Surrogate-model predictions

Q: What does ML-predicted r2SCAN+rVV10 give for rhombohedral Ba3As2O8(0001) with a CrB-type NiB(010) overlayer (remark: this method failed a lab check: work of separation)?
A: The work of separation is 0.4 J m⁻².

Task: estimate the ML-predicted r2SCAN+rVV10 result for Ni(001)/YB6(111) (remark: this method has passed no lab check, and failed one on pairs that react).
Answer: work of separation 3.46 J m⁻²

Task: estimate the ML-predicted r2SCAN+rVV10 result for P63/mmc Pt2B(0001) on R-3c Al6Ge5(10-11) (remark: this method failed a lab check: work of separation).
Answer: work of separation 3.15 J m⁻²

Task: estimate the ML-predicted r2SCAN+rVV10 result for cubic TaC(100) with a cubic SrTl(110) overlayer.
Answer: work of separation 1.29 J m⁻²

Q: What does ML-predicted r2SCAN+rVV10 give for orthorhombic LiC(011) with a cubic PdCu3(110) overlayer (remark: this method failed a lab check: work of separation)?
A: The work of separation is 2.06 J m⁻².

Task: estimate the ML-predicted r2SCAN+rVV10 result for Pm-3m Pd3Sn(100) on Pm-3m Sr3SnO(110).
Answer: work of separation 1.93 J m⁻²

Task: estimate the ML-predicted r2SCAN+rVV10 result for rhombohedral IrF3(01-12) with a tetragonal W5Si3(101) overlayer (remark: this method failed a lab check: work of separation).
Answer: work of separation 3.05 J m⁻²

Q: What does ML-predicted r2SCAN+rVV10 give for hexagonal PbI2(0001) [4H polytype] with a trigonal CaZn2As2(10-11) overlayer?
A: The work of separation is 0.24 J m⁻².

Task: estimate the ML-predicted r2SCAN+rVV10 result for Pt(111)/TaN-terminated ε-TaN-type TaN(0001) (remark: this method has passed no lab check, and failed one on pairs that react).
Answer: work of separation 2.58 J m⁻²

Q: What does ML-predicted r2SCAN+rVV10 give for chalcopyrite MgGeAs2(100) with a WC-type ZrTe(10-10) overlayer (remark: this method failed a lab check: work of separation)?
A: The work of separation is 0.39 J m⁻².

Q: What does ML-predicted r2SCAN+rVV10 give for Sn(100)/tetragonal zirconia-type ZrO2(101) (remark: this method failed a lab check: a work of adhesion's change between two substrates)?
A: The work of separation is 0.49 J m⁻².

Q: What does ML-predicted r2SCAN+rVV10 give for P-3m1 PtTe2(0001) on P63/mmc BN(0001) (remark: this method failed a lab check: work of separation)?
A: The work of separation is 0.29 J m⁻².

Q: What does ML-predicted r2SCAN+rVV10 give for cubic CsCl(100) with a cubic RbF(100) overlayer?
A: The work of separation is 0.25 J m⁻².

Q: What does ML-predicted r2SCAN+rVV10 give for cubic Li2AgSb(100) with a MoSi2-type OsAl2(001) overlayer?
A: The work of separation is 1.83 J m⁻².

Task: estimate the ML-predicted r2SCAN+rVV10 result for I41md NbP(001) on Pnma PdSi(101).
Answer: work of separation 3.68 J m⁻²

Q: What does ML-predicted r2SCAN+rVV10 give for Li(110)/LiF(001) (remark: this method failed a lab check: a work of adhesion's change between two substrates)?
A: The work of separation is 0.37 J m⁻².

Q: What does ML-predicted r2SCAN+rVV10 give for cubic SrPd2(111) with a tetragonal FePt(100) overlayer?
A: The work of separation is 2.28 J m⁻².

Q: What does ML-predicted r2SCAN+rVV10 give for cubic Cu3TaS4(110) with an AlB2-type ThNi2(10-10) overlayer (remark: this method failed a lab check: work of separation)?
A: The work of separation is 1.87 J m⁻².

Task: estimate the ML-predicted r2SCAN+rVV10 result for tetragonal La2O2Te(101) with a hexagonal Sr(10-10) overlayer (remark: this method failed a lab check: work of separation).
Answer: work of separation 1 J m⁻²

Task: estimate the ML-predicted r2SCAN+rVV10 result for cubic ScAl3(110) with a rutile RuO2(101) overlayer.
Answer: work of separation 3.94 J m⁻²

Task: estimate the ML-predicted r2SCAN+rVV10 result for Fd-3m ZrW2(100) on C2/m Ni3Sn4(100).
Answer: work of separation 4.37 J m⁻²

Q: What does ML-predicted r2SCAN+rVV10 give for Pa-3 PdAs2(111) on F-43m InP(111)B (remark: this method failed a lab check: work of separation)?
A: The work of separation is 1.77 J m⁻².

Task: estimate the ML-predicted r2SCAN+rVV10 result for cubic InSb(100) with a hexagonal NbN(10-12) overlayer (remark: this method failed a lab check: work of separation).
Answer: work of separation 2.41 J m⁻²

Q: What does ML-predicted r2SCAN+rVV10 give for rhombohedral SrCN2(01-12) with a delafossite PtCoO2(01-12) overlayer (remark: this method failed a lab check: work of separation)?
A: The work of separation is 0.85 J m⁻².